formula & theory & remark & density [g/cm³] \\
\hline
a-(SnO2)0.45(WO3)0.29(ZnO)0.26 & ML-r²SCAN+rVV10 & a learned potential made the glass & 6.41 \\
a-(La2O3)0.65(SiO2)0.188(ZrO2)0.103(Al2O3)0.06 & ML-r²SCAN+rVV10 & a learned potential made the glass & 5.76 \\
Fe62Ga11P27 amorphous alloy (at.%) & ML-r²SCAN & a learned potential made the glass & 6.90 \\
a-(Al2O3)0.293(ZrO2)0.496(La2O3)0.211 & ML-r²SCAN+rVV10 & a learned potential made the glass & 4.99 \\
a-(Nb2O5)0.82(Al2O3)0.18 & ML-r²SCAN+rVV10 & a learned potential made the glass & 4.05 \\
a-Si0.58Y0.26La0.09Sr0.07O1.09N0.44 & ML-r²SCAN+rVV10 & a learned potential made the glass & 3.97 \\
a-Hf0.37Zr0.33Al0.3O1.69N0.11 & ML-r²SCAN+rVV10 & a learned potential made the glass & 6.61 \\
a-(In2O3)0.45(HfO2)0.473(Al2O3)0.076 & ML-r²SCAN+rVV10 & a learned potential made the glass & 7.42 \\
amorphous Si67Al23Ta10 oxide & ML-r²SCAN+rVV10 & a learned potential made the glass & 2.87 \\
a-(HfO2)0.66(ZrO2)0.309(Sc2O3)0.031 & ML-r²SCAN+rVV10 & a learned potential made the glass & 8.02 \\
a-(Ta2O5)0.55(Nb2O5)0.36(La2O3)0.09 & ML-r²SCAN+rVV10 & a learned potential made the glass & 6.21 \\
a-(ZrO2)0.492(HfO2)0.257(Al2O3)0.117(SiO2)0.134 & ML-r²SCAN+rVV10 & a learned potential made the glass & 5.69 \\
Ni45Co39Ti16 amorphous alloy (at.%) & ML-r²SCAN & a learned potential made the glass & 8.20 \\
a-Al2O3–Y2O3 (59 mol% Al2O3, 41 mol% Y2O3) & ML-r²SCAN+rVV10 & a learned potential made the glass & 4.07 \\
a-(SiO2)0.802(Al2O3)0.156(Nb2O5)0.042 & ML-r²SCAN+rVV10 & a learned potential made the glass & 2.51 \\
amorphous Ge48S16Te20Se16 & ML-r²SCAN+rVV10 & a learned potential made the glass & 4.74 \\
a-(SnO2)0.629(WO3)0.247(Al2O3)0.124 & ML-r²SCAN+rVV10 & a learned potential made the glass & 6.04 \\
amorphous Ti43Ge22La21Zn14 oxide & ML-r²SCAN+rVV10 & a learned potential made the glass & 4.84 \\
amorphous Si76W24 oxynitride with 34% N & ML-r²SCAN+rVV10 & a learned potential made the glass & 4.08 \\
a-(La2O3)0.487(Ta2O5)0.283(ZrO2)0.23 & ML-r²SCAN+rVV10 & a learned potential made the glass & 6.86 \\
a-Ge41As11Te23Se25 (at.%) & ML-r²SCAN+rVV10 & a learned potential made the glass & 5.02 \\
a-Si0.87Ca0.13O1.58N0.19 & ML-r²SCAN+rVV10 & a learned potential made the glass & 2.46 \\
a-(HfO2)0.919(Nb2O5)0.081 & ML-r²SCAN+rVV10 & a learned potential made the glass & 8.73 \\
a-(Al2O3)0.533(HfO2)0.361(La2O3)0.107 & ML-r²SCAN+rVV10 & a learned potential made the glass & 5.31 \\
amorphous As8Se76S16 & ML-r²SCAN+rVV10 & a learned potential made the glass & 3.89 \\
a-(In2O3)0.639(SiO2)0.197(ZnO)0.164 & ML-r²SCAN+rVV10 & a learned potential made the glass & 6.28 \\
a-Si0.51Al0.49O0.97N0.52 & ML-r²SCAN+rVV10 & a learned potential made the glass & 2.91 \\
amorphous As21W79 & ML-r²SCAN+rVV10 & a learned potential made the glass & 15.76 \\
a-Si0.68B0.32O1.63N0.14 & ML-r²SCAN+rVV10 & a learned potential made the glass & 2.13 \\
a-Si0.54Sr0.46O0.37N0.78 & ML-r²SCAN+rVV10 & a learned potential made the glass & 3.81 \\
amorphous Sn70Si22Zn8 oxide & ML-r²SCAN+rVV10 & a learned potential made the glass & 5.55 \\
a-Sn19Se81 (at.%) & ML-r²SCAN+rVV10 & a learned potential made the glass & 4.61 \\